# Predictions of a model fitted to DFT for real and hypothetical materials

We ran ML-r2SCAN on a neutral O-site vacancy in Pd2YO4 in I41/a, #88 and found that its total magnetic moment change ΔM upon vacancy formation is 0.006 μ_B.
When a neutral O-site vacancy in Be3SiO5 in Fm-3m, #225 is calculated with ML-r2SCAN, the total magnetic moment change ΔM upon vacancy formation is 0.001 μ_B.